## CaY3CF15 [No. 156]
ML-r²SCAN results
effective mass of electrons: 4.2 m₀

## CaGe7P12 [No. 59]
ML-r²SCAN results
effective mass of electrons: 0.57 m₀

## CsRb7MnAl7P8 [Pcca]
ML-r²SCAN+rVV10 results
effective mass of electrons: 1.87 m₀

## olivine-type Mg2SnSe4
ML-r²SCAN+rVV10 results
effective mass of electrons: 0.49 m₀